Calculated results with some random noise added

We ran approximate HSE on Al_Zr–Mg_Hf in ordered Hf0.5Zr0.5O2 (Pc) (long-range-ordered alloy) (remark: the host may rearrange around Al_Zr–Mg_Hf(0); the host may rearrange around Al_Zr–Mg_Hf(-1); Al_Zr–Mg_Hf can rearrange into a lower defect) and found that its acceptor ionization energy (-1/0) is 1.13 eV. We ran approximate HSE on As_Si–Se_Si in silicon-I and found that its pairing energy (isolated defects minus complex) for (As_Si-Se_Si)^{0} from As_Si^{+1} + Se_Si^{0} + e⁻ is 1.31 eV. When interstitial Cu diffusion in YAG (Ia-3d) (garnet, +2 charge state, unpaired electrons: 1) is calculated with approximate r²SCAN, the [1 -1 -1] migration barrier is 0.57 eV. When C_O–Ca_Hf in monoclinic hafnium oxide (P21/c) is calculated with approximate HSE, the pairing energy (isolated defects minus complex) for Fermi level at the conduction band minimum is -1.56 eV. We ran approximate HSE on Be on B's site next to N on B's site in h-BN (P63/mmc) and found that its acceptor ionization energy (-1/0) is 3.17 eV. When Ga_Ge–N_Ge in diamond-cubic germanium (Fd-3m) is calculated with approximate HSE, the pairing energy (isolated defects minus complex) for Fermi level in the middle of the gap is 0.78 eV. We ran approximate HSE on Cd on Ga's site next to F on N's site in wurtzite GaN (P63mc) and found that its E(-1/+1) - E_VBM is 3.34 eV. When He migration by the interstitial mechanism in TaC (Fm-3m) (rock-salt) is calculated with approximate r²SCAN, the E_m (3D) is 0.48 eV. We ran approximate HSE on Si_P in zincblende gallium phosphide and found that its acceptor ionization energy (-1/0) is 0.33 eV. We ran approximate HSE on O_P–P_In in ZB indium phosphide and found that its E(+1/+3) - E_VBM is -0.03 eV. We ran approximate HSE on P on Si's site next to Ti on Hf's site in HfSiO4 (I41/amd) and found that its E(-3/-2) - E_VBM is 5.96 eV. We ran approximate HSE on C on O's site next to Ca on Zr's site in monoclinic ZrO2 (P21/c) and found that its pairing energy (isolated defects minus complex) for (C_O-Ca_Zr)^{-1} from C_O^{+1} + Ca_Zr^{-2} is 0.55 eV. When Ti_Si–C_i in 4H-silicon carbide is calculated with approximate HSE, the E(0/+2) - E_VBM is 1.16 eV. When Si_In–Vac_Ga in CuAu-type In0.5Ga0.5As (long-range-ordered alloy) is calculated with approximate HSE (remark: Si_In–v_Ga(0) may not be converged; Si_In–v_Ga can rearrange into a lower defect; v_Ga can rearrange into a lower defect), the pairing energy (isolated defects minus complex) for Fermi level at the valence band maximum is 0.21 eV. We ran approximate HSE on Be_Ga–Vac_Ga in zincblende gallium arsenide (F-43m) (remark: Be_Ga–v_Ga can rearrange into a lower defect; v_Ga can rearrange into a lower defect) and found that its pairing energy (isolated defects minus complex) for (Be_Ga-Vac_Ga)^{-4} from Be_Ga^{-1} + Vac_Ga^{-3} is -0.75 eV. When Sn-vacancy-assisted migration of Sn-site In in tin dioxide (P42/mnm) (rutile, -5 charge state) is calculated with approximate r²SCAN (remark: r2SCAN's barrier changed by -0.46 eV from the smaller supercell to the larger, so it may not be converged in the cell's size; The guest and the vacancy have formal charges of one sign, so they may repel, and be kept together only by the definition), the E_m (3D) is 2.22 eV.